In2 Li1 Rb1 Te4 (P31); ML-DFT-HSE06; estimated electronic band gap 1.99 eV
Ga1 Mn1 S4 (C2/m); ML-DFT-HSE06; estimated electronic band gap 0.00 eV
C15H18N2O (P-1); ML-DFT-HSE06; estimated electronic band gap 4.00 eV
Hf2 Mg3 N10 Zn8 (P21212); ML-G0W0 with spin-orbit coupling; estimated electronic band gap 2.02 eV
Al1 Ca1 Cu1 Ge2 Te6 (R3); ML-HSE06+D3; estimated electronic band gap 1.62 eV
Ba7 H12 I2 (P-6); ML-DFT-HSE06; estimated electronic band gap 4.24 eV
As2 Ba1 Cd1 Sr1 (Cmc21); ML-DFT-HSE06; estimated electronic band gap 1.21 eV
Br1 K3 S1 Se1 Te1 (Pm); ML-DFT-HSE06; estimated electronic band gap 1.94 eV
Co1 Si6 Ti5 (C2/m); ML-DFT-HSE06; estimated electronic band gap 0.00 eV
Ba1 Se3 Te1 (Pnma); ML-DFT-HSE06; estimated electronic band gap 1.77 eV
Li3 Se4 Ta1 (C2/c); ML-DD-r2SCANH with spin-orbit coupling; estimated electronic band gap 2.13 eV
Ca2 Nd1 O6 Sb1 (C2/c); ML-DD-RSH-CAM with spin-orbit coupling (remark: 4f levels left out); estimated electronic band gap 6.74 eV
AgIn2PN4 (Pmn21); ML-DD-RSH-CAM with spin-orbit coupling; estimated electronic band gap 2.03 eV
Cu3 Mn1 Na1 O6 Te1 (C2); ML-DFT-HSE06; estimated electronic band gap 2.32 eV
Cd1 Mg1 P4 Si2 (I-4); ML-G0W0 with spin-orbit coupling; estimated electronic band gap 2.28 eV
Pb1 Se4 Tb2 (P2/m); ML-DFT-HSE06 (remark: 4f levels left out); estimated electronic band gap 2.22 eV